CsAgCdS2 (space group Cccm) was studied in ML-r2SCAN with spin–orbit coupling, where its conduction spin splitting equals 0.0 meV.
Within ML-r2SCAN with spin–orbit coupling, monoclinic KZnGaP₂ (space group C2/m) is found to have a conduction spin splitting of 0.0 meV.
Within ML-r2SCAN with spin–orbit coupling, Na3La2(GaO3)3 (space group Amm2) is found to have a conduction spin splitting of 0.0 meV.
Within ML-r2SCAN with spin–orbit coupling, Rb3VSeS3 (space group Cm) is found to have a conduction spin splitting of 0.0 meV.
Within ML-r2SCAN with spin–orbit coupling, triclinic Si₁₄H₂₂N₂NiO₄S₄ (space group P1̄) is found to have a conduction spin splitting of 0.0 meV.
trigonal LaBiTeO₆ (space group P3̄1c) was studied in ML-r2SCAN with spin–orbit coupling, where its conduction spin splitting equals 0.0 meV.
tetragonal Cu₂MnSiS₄ (space group I4̄2m) was studied in ML-r2SCAN with spin–orbit coupling, where its conduction spin splitting equals 0.2 meV.
rhombohedral SrPb₃S₄ (space group R3̄m) was studied in ML-r2SCAN with spin–orbit coupling, where its conduction spin splitting equals 0.0 meV.
monoclinic Cu₁₄H₁₀Cl₂B₂ (space group P2₁/c) was studied in ML-r2SCAN with spin–orbit coupling, where its conduction spin splitting equals 0.0 meV.
Within ML-r2SCAN with spin–orbit coupling, Bi2TiO5 (space group Pnma) is found to have a conduction spin splitting of 0.0 meV.
Within ML-r2SCAN with spin–orbit coupling, orthorhombic CsNa₇SnHg₇I₂₄ (space group Cmc2₁) is found to have a conduction spin splitting of 2.5 meV.
rhombohedral BaMgU₂O₈ (space group R3̄m) was studied in ML-r2SCAN with spin–orbit coupling, where its conduction spin splitting equals 0.0 meV.
Within ML-r2SCAN with spin–orbit coupling, monoclinic Tl₂Sn₂US₆ (space group C2/m) is found to have a conduction spin splitting of 0.0 meV.
Within ML-r2SCAN with spin–orbit coupling, K11In(PO4)4 (space group P1) is found to have a conduction spin splitting of 0.0 meV.
Within ML-r2SCAN with spin–orbit coupling, triclinic LaPSe₄ (space group P1̄) is found to have a conduction spin splitting of 0.0 meV.
triclinic Na₂H₄Te₂O₇ (space group P1̄) was studied in ML-r2SCAN with spin–orbit coupling, where its conduction spin splitting equals 0.0 meV.
Tl2Cd7Te10 (space group C2) was studied in ML-r2SCAN with spin–orbit coupling, where its conduction spin splitting equals 1.7 meV.
Within ML-r2SCAN with spin–orbit coupling, tetragonal KP (space group I4₁/acd) is found to have a conduction spin splitting of 0.0 meV.
Within ML-r2SCAN with spin–orbit coupling, Lu3Si8H4NO8 (space group Ccc2) is found to have a conduction spin splitting of 0.0 meV.
Within ML-r2SCAN with spin–orbit coupling, Y3AlSi2Bi8Se20 (space group Pnnm) is found to have a conduction spin splitting of 0.0 meV.
orthorhombic Tl₃Al₃O₁₀ (space group Imm2) was studied in ML-r2SCAN with spin–orbit coupling, where its conduction spin splitting equals 0.0 meV.
Within ML-r2SCAN with spin–orbit coupling, orthorhombic CsRbI₂F₄ (space group Pnma) is found to have a conduction spin splitting of 0.0 meV.
Within ML-r2SCAN with spin–orbit coupling, monoclinic BaGeBSe₃ (space group C2/m) is found to have a conduction spin splitting of 0.0 meV.
Within ML-r2SCAN with spin–orbit coupling, tetragonal LuAcS₃ (space group P4/mmm) is found to have a conduction spin splitting of 0.0 meV.